Estimated by a model fitted to DFT

## monoclinic HfO2 [P21/c], Ca on Hf's site next to Cd on Hf's site
surrogate HSE06 results
remark: shallow levels aren't counted
acceptor level (0/-) above E_v: 0.93 eV

## magnesium oxide (MgO) [Fm-3m], Br–Na defect pair (Br(O)–Na(Mg))
ML-HSE06 results
remark: shallow levels aren't counted
double donor level (2+/+) above E_v: 0.26 eV

## diamond cubic silicon, P–Co defect pair (P(Si)–Co(i))
ML-estimated HSE06 results
remark: shallow levels aren't counted
double donor level (2+/+) above E_v: 0.6 eV

## 4H-silicon carbide, Ge–Re defect pair (Ge(Si)–Re(Si))
surrogate HSE06 results
remark: shallow levels aren't counted
double donor level (2+/+) above E_v: 0.88 eV

## rutile GeO2 [P42/mnm], vacancy of Ge next to interstitial vanadium (V, which isn't a vacancy)
ML-predicted HSE06 results
remark: shallow levels aren't counted
acceptor level (0/-) above E_v: 2.16 eV

## 2H-tungsten diselenide [P6_3/mmc], Mg–Na defect pair (Mg(W)–Na(W))
surrogate HSE06 results
remark: shallow levels aren't counted
acceptor level (0/-) above E_v: 0.28 eV

## β-Si3N4 [P63/m], Ag on Si's site next to C on N's site
ML-estimated HSE06 results
remark: shallow levels aren't counted
triple acceptor level (2-/3-) above E_v: 3.92 eV

## α-alumina [R-3c], C–Sc defect pair (C(Al)–Sc(Al))
ML-HSE06 results
remark: shallow levels aren't counted
acceptor level (0/-) above E_v: 4.9 eV